Rough figures, taken from calculations and perturbed at random.

In this work, the electron Schottky barrier for Ba3SnO(111) (Pm-3m)/InSe(0001) (P6_3/mmc) (remark: this method failed a lab check: a barrier's change between two metals on one substrate) at the approximate r2SCAN+rVV10 with HSE06 band edges level is about 0.01 eV.
The trap depth Ec − Et (0/+) obtained with approximate HSE06 hybrid DFT for the fluorine–aluminum complex (F_{i}–Al_{Si}) in 4H-CSi (remark: at or just beyond a band edge in HSE06) is about 2.9 eV.
This section concerns S in place of As at the interface of Al0.5Ga0.5As on GaAs(001) (1.56×10¹⁴ per cm²), whose partition energy in Al0.5Ga0.5As relative to GaAs in approximate HSE06 hybrid DFT is -0.2 eV.
Within the approximate r2SCAN meta-GGA approximation, the binding energy (isolated defects minus complex) for (As_{Si}-N_{i})²⁺ from As_{Si}⁺ + N_{i}⁺ for As on Si's site next to interstitial N in 4H-SiC (P63mc) (remark: N_i can rearrange into a lower defect) takes the value -0.60 eV.
The short answer is that the approximate r2SCAN+rVV10 ideal work of separation for Re(0001) on ZrO2(111) (baddeleyite structure) (remark: this method failed a lab check: a work of adhesion's change between two substrates) is about 0.95 J/m2.
This section concerns the hafnium–aluminum complex (Hf_{Si}–Al_{Si}) in β-N4Si3 (P6_3/m), whose binding energy (isolated defects minus complex) for neutral defects in approximate HSE06 hybrid DFT is about 0.74 eV.
With approximate HSE06 hybrid DFT, the trap level Et − Ev (0/+) for the aluminum–silver complex (Al_{Zn}–Ag_{Zn}) in zinc-blende SZn is about 0.06 eV.
This section concerns Ta on Hf's site next to interstitial O in HfZrO4 (Pc, an ordered alloy) (remark: the host may rearrange around Ta_Hf–O_i(-3); the host may rearrange around Ta_Hf–O_i(-4); some electrons of Ta_Hf–O_i(-4) may be the host's own), whose trap level Et − Ev (4-/3-) in approximate HSE06 hybrid DFT is 5.6 eV.
The approximate r2SCAN meta-GGA prediction for the trap level Et − Ev (2-/-) of the titanium–sulfur complex (Ti_{Hf}–S_{O}) in monoclinic HfO2 is 4.53 eV.
For the vacancy–boron complex (V_{Ga}–B_{Ga}) in hexagonal GaN (remark: B_Ga–v_Ga(+2) can rearrange into a lower defect; the host may rearrange around B_Ga–v_Ga(+2); B_Ga–v_Ga can rearrange into a lower defect), the approximate HSE06 hybrid DFT trap depth Ec − Et (+/2+) is 2.9 eV.
Method: approximate r2SCAN (Ansatz, on a learned potential's structure, grain ang: 14, mesh ang: 32, relaxed ang: 10); property: segregation energy per defect; structure: a Σ7(123) copper grain boundary in a 2-fold cell with sulfur in interstice 3 and carbon replacing the host atom at the small-volume site; value: -0.81 eV.
The table lists the approximate r2SCAN (VASP, relaxed) ΔSBH for electrons for the Se-doped a-Ni0.50Si0.50/Si contact (sample 3, dopant on Si site 1 in plane 1, with 4 Si neighbors) as about -0.80 eV.
Estimated segregation energy per defect for a Σ13(320) Cu grain boundary with O at interstitial site 3 (approximate r2SCAN meta-GGA): -1.1 eV.
Based on approximate HSE06 hybrid DFT, the binding energy (isolated defects minus complex) for neutral defects for Mg on B's site next to Mg on B's site in BN (F-43m) is estimated at 0.43 eV.
